Properties predicted by machine learning (not simulated directly):

With ML-r2SCAN+rVV10, we obtain for Sr₆Po₅S in C2/m, monoclinic (remark: without LO-TO splitting) an ω_max(Γ) of 179 cm^-1.

With ML-r2SCAN with hybrid band edges, we obtain for amorphous Be0.9Ge0.1O1.1 on GaN (remark: a learned potential made the glass; this method failed a lab check) a conduction band offset (insulator relative to the semiconductor) of 2.59 eV.

With ML-r2SCAN meta-GGA, we obtain for PtAlTaO₆ (platinum aluminum tantalum oxide) in P4₂nm, tetragonal a heat of formation of -2.31 eV/atom.

Calculations on CsAlCr3CdNi3O16 in P21/c with ML-r2SCAN+U yield an electron band mass of 10.7 mₑ.

With ML-r2SCAN meta-GGA, we obtain for Ti6Ni4Pt2Rh3 in P-3 a rigidity modulus of 56 GPa.

Calculations on InGa₄B₃Se₁₂ in Cm, monoclinic with ML-r2SCAN+rVV10 yield an electron band mass of 0.35 mₑ.

With ML-DD-RSH-CAM, we obtain for Ag vacancy in CaLaAgTe3 in P21/m (remark: further charges may be stable) an acceptor ionization energy (−/0) of 0.01 eV.

With ML-r2SCAN+rVV10, we obtain for amorphous scandium aluminum yttrium oxide (Al/(Sc+Al+Y) = 0.28, Y/(Sc+Al+Y) = 0.16) (remark: a learned potential made the glass) a ΔE_form of -3.64 eV/atom.

With ML-r2SCAN meta-GGA, we obtain for CeCu₅Au intermetallic in Pnma, orthorhombic a heat of formation of -0.21 eV/atom.

Calculations on L21 Ni₂NbAl with ML-r2SCAN meta-GGA yield a free-carrier plasma frequency of 3.88 eV.

With ML-r2SCAN meta-GGA, we obtain for amorphous Si66Zr34 oxide (remark: a learned potential made the glass) a dielectric constant κ (static) of 7.42.

With ML-r2SCAN+rVV10 with HSE06 band edges, we obtain for monolayer PdS₂ in contact with ZrN(100) (remark: this method failed a lab check) an n-type barrier height of 0.86 eV.

With ML-r2SCAN meta-GGA, we obtain for MoGa₃ intermetallic in Fddd, orthorhombic a predicted band gap of 0.00 eV.

Calculations on a missing nitrogen atom in ZnB₆N₆ in P6̄2m, hexagonal with ML-DD-RSH-CAM (remark: further charges may be stable) yield a donor level (0/+) above Ev of 1.87 eV.

With ML-r2SCAN+rVV10 with HSE06 band edges, we obtain for trigonal CdAs₂O₆(101̄0) covered by hexagonal La(0001) (remark: this method failed a lab check) an n-type barrier height of 0.04 eV.

Calculations on the (110) surface of Sr₂ZrO₄ (strontium zirconium oxide) in I4/mmm, tetragonal (from the bulk band edges) with ML-HSE06 hybrid DFT yield an ionization potential of 6.44 eV.

Calculations on P21/c SrBiO3(10-1) on R-3c AlF3(11-20) with ML-r2SCAN+rVV10 (remark: this method failed a lab check) yield a work of interfacial separation of 1.58 J m-2.

With ML-r2SCAN meta-GGA, we obtain for Sr₂Pd₆Bi intermetallic in C2/m, monoclinic a heat of formation of -0.51 eV/atom.

With ML-r2SCAN with HSE06 band edges, we obtain for the Cr/4H-SiC(0001) interface (remark: this method failed a lab check) an n-type barrier height of 1.38 eV.

With ML-r2SCAN meta-GGA, we obtain for ZnGa₂Te₂O₂ in C2, monoclinic an εs of 12.4.

With an ML model of a learned potential, we obtain for a-Si-Sr-Mg-Ta-O-N (cation ratio Si:Sr:Mg:Ta = 50:33:8:9, N/(N+O) = 0.37) a mass per unit volume of 4.00 g cm⁻³.

With ML-r2SCAN meta-GGA, we obtain for Hf₁₃Cu₁₉N₆ (hafnium copper nitride) in Pm3̄m, cubic a predicted band gap of 0.00 eV.

Calculations on the (100) surface of Cs2Sn2S3 in I213 with ML-r2SCAN+rVV10 yield an ionization potential of 3.65 eV.

With ML-r2SCAN+rVV10 with HSE06 band edges, we obtain for a rhombohedral Al₂O₃(0001)/cubic GaP(110) junction a valence band offset (film relative to the substrate) of -2.64 eV.